Estimates from a network trained on simulations for possibly hypothetical materials (not simulated directly):

Crystal & Symmetry & Case & Theory & Remark & Result \\
\hline
Sn$_3$GeO$_8$ & Immm & Br in an interstitial position & an ML model of the study of a defect (r²SCAN, against HSE06's band edges) & further charges may be stable & E$_{form}$ (mid-gap Fermi level, growth conditions favoring the defect) 6.97 eV \\
Cu$_3$ScTe$_3$I & R3m & - & ML-r²SCAN+rVV10 & - & shear modulus 12.0 GPa \\
ErAgGe & P-62m & neutral Er vacancy defect, Er-rich & ML-r²SCAN & - & formation energy E$_f$ 3.87 eV \\
LuZr$_6$Ge$_6$ & P6/mmm & - & ML-r²SCAN & - & plasma frequency 2.73 eV \\
Rh2HfIn & I4/mmm & - & ML-HSE & - & predicted band-gap energy 0.00 eV \\
4H-SiC(0001)–Ca$_5$Au$_3$ interface & - & - & ML-r²SCAN with HSE06 band edges & this method failed a lab check & n-type SBH 1.22 eV \\
Ti$_8$Al$_3$Si$_{15}$Ru$_{25}$ & Cmmm & - & ML-r²SCAN & - & plasma frequency 2.58 eV \\
In$_{0.1875}$Ga$_{0.8125}$As$_{0.625}$Sb$_{0.375}$/InP heterojunction, pseudomorphic on GaAs(001) & - & - & ML-HSE06+SOC & this method failed a lab check & conduction band offset of InP with respect to In$_{0.1875}$Ga$_{0.8125}$As$_{0.625}$Sb$_{0.375}$ -0.12 eV \\